| Crystal | Symmetry | Method | Remark | Result |
|---|---|---|---|---|
| a-In–Se–S (39 at.% In, 26 at.% Se and 35 at.% S) | - | ML-r²SCAN+rVV10 | a learned potential made the glass | density 4.96 g/cm³ |
| LaPt2Ga intermetallic | Pnma | ML-DFT (r2SCAN) | - | predicted band gap 0.00 eV |